Estimates, from a fitted model

# ML-estimated Debye temperature [K]; ML-estimated fusion temperature [K]; ML-estimated ΔH_f [eV/atom]
Ca$_2$O$_4$Rh: 434 1800 -2.33
cubic Co$_{0.73}$Ni$_{1.27}$Zn$_{11}$ (I$\bar{4}$3m): 344 970 -0.16
YC$_2$O$_2$: 402 1600 -1.90
Pr$_2$SnSe$_5$: 232 1600 -1.52
InLaNi: 220 1300 -0.51
DySnPt$_2$: 235 1900 -1.02
Co2O7Os2: 450 1600 -1.21
DyCoBi: 220 1500 -0.54
FeGeTe3: 178 880 -0.18
orthorhombic Bi$_3$Pd (Pnma): 130 680 -0.17
NdB$_7$Pt$_2$: 484 2100 -0.49
BaGaPd: 171 1100 -0.68
LaSiAu: 260 1700 -0.86
LiYBi: 233 1600 -0.81
LuCuSb: 274 1600 -0.67
RhOs$_3$: 459 2800 -0.02
EuPd$_{13}$: 256 1800 -0.18
PH$_{18}$Se$_7$N$_3$: 219 480 -0.24
Li$_3$FeS$_3$: 343 1100 -1.18
Re7Ce3: 177 2100 -0.17
orthorhombic Hf$_2$BRu (Pnma): 353 2200 -0.75
CoGaFeSi: 565 1500 -0.35
Ni$_{0.85}$V$_{1.9}$Ta$_{0.1}$Se$_4$: 272 1300 -0.77
Pd2Tl5: 153 670 -0.18